These notes report only estimates from a machine-learned model of what the named methods would give, not calculations or measurements. Some random noise has been added.

The estimated HSE06 number for the binding energy (positive = bound) for neutral pair from neutral constituents of a Pt interstitial paired with a substitutional B dopant in silicon-I is about 1.2 eV.
We consider O on Si's site next to interstitial W in diamond cubic Si (Fd-3m), for which the estimated HSE06 binding energy of the complex (neutral defects, positive means attraction) is about 1.8 eV.
Note on the Ag_i defect added to a single SnV defect in diamond cubic Si (Fd-3m) (remark: all defects neutral): incremental interstitial binding energy with estimated HSE06 is 3.72 eV.
The estimated HSE06 E_bind (isolated defects minus complex) for neutral defects for a substitutional Br atom adjacent to a Pt interstitial defect in diamond-cubic germanium (#227) is about 1.8 eV.
Using estimated HSE06, we find that the binding energy of the complex for neutral pair from neutral constituents (positive = bound) for vanadium incorporated on the Ge sublattice complexed with Pd incorporated on the Ge sublattice in zinc-blende SiGe (ordered alloy phase) is 1.4 eV.
Method: estimated HSE06; property: capture energy (drop in energy on adding one neutral interstitial to the neutral cluster); structure: interstitial hydrogen bound to a vacancy whose nearest neighbours include four Al in elemental silicon; value: about 1.9 eV.
Method: estimated HSE06; property: binding energy of the complex for neutral pair from neutral constituents (> 0 is attractive); structure: a Br-on-Ge substitution next to Na at an interstitial site in zinc-blende Si₀.₅Ge₀.₅ (compositionally ordered alloy); value: about 1.14 eV.
Estimated HSE06 | a pair made of a substitutional La impurity at the Ge site and a substitutional Ba impurity at the Si site in zincblende SiGe (modeled as an ordered alloy) | association energy (positive = bound) for neutral pair from neutral constituents | 2.1 eV
For the Ag_Ge-Be_Ge associate in Ge, the complex binding energy (positive if bound) for neutral defects at the estimated HSE06 level of theory is 0.6 eV.
For diamond cubic silicon containing a single nitrogen interstitial attached to a dopant-vacancy complex of composition N2V, the estimated HSE06 interstitial binding energy (relative to the existing neutral cluster and a distant neutral interstitial, positive if bound) is 2.64 eV.
For a system consisting of a complex of one vacancy and three Al on adjoining lattice sites in diamond-cubic Ge (Fd-3m) after capturing the titanium interstitial (remark: all defects neutral), the estimated HSE06 incremental interstitial binding energy is 2.4 eV.
The value we adopt for the estimated HSE06 binding energy E_b for neutral pair from neutral constituents (> 0 is attractive) of Al on Ge's site next to Br on Si's site in zinc-blende SiGe (F-43m, an ordered alloy) is 2.02 eV.
In the estimated HSE06 description of a vacancy decorated with four C on adjacent substitutional sites in Ge (germanium) after capturing the Cu_i defect (remark: all defects neutral), the binding energy of the added interstitial is about 3.5 eV.
